Machine-learning estimates, not calculations

beta-Ga2O3 [C2/m], C on O's site next to interstitial Cu / surrogate hybrid DFT (HSE06) (remark: shallow levels aren't counted) / transition level below conduction band (+1/-1) 1.07 eV
elemental silicon (Si), complex formed by substitutional germanium and an interstitial chlorine atom / ML-hybrid DFT (HSE06) (remark: shallow levels aren't counted) / transition level below conduction band (+1/0) 0.07 eV
4H-carborundum, complex formed by magnesium substituting for silicon and an interstitial cobalt atom / ML-estimated hybrid DFT (HSE06) (remark: shallow levels aren't counted) / transition level below conduction band (+1/0) 2.78 eV
h-boron nitride, complex formed by indium substituting for boron and titanium substituting for boron / ML-estimated hybrid DFT (HSE06) (remark: shallow levels aren't counted) / transition level below conduction band (-1/-2) 0.27 eV
corundum (aluminium oxide), complex formed by bromine substituting for oxygen and an interstitial fluorine atom / ML-hybrid DFT (HSE06) (remark: shallow levels aren't counted) / transition level below conduction band (+3/+2) 8.08 eV
monoclinic hafnium dioxide, complex formed by strontium substituting for hafnium and an interstitial manganese atom / ML-predicted hybrid DFT (HSE06) (remark: shallow levels aren't counted) / transition level below conduction band (-2/-3) 0.77 eV
monoclinic zirconium oxide [No. 14], complex formed by barium substituting for zirconium and tantalum substituting for zirconium / ML-hybrid DFT (HSE06) (remark: shallow levels aren't counted) / transition level below conduction band (+2/+1) 4.67 eV
zinc-blende Si0.5Ge0.5 [No. 216], complex formed by lanthanum substituting for germanium and a germanium vacancy, an ordered alloy / ML-predicted hybrid DFT (HSE06) (remark: shallow levels aren't counted) / transition level below conduction band (0/-1) 0.53 eV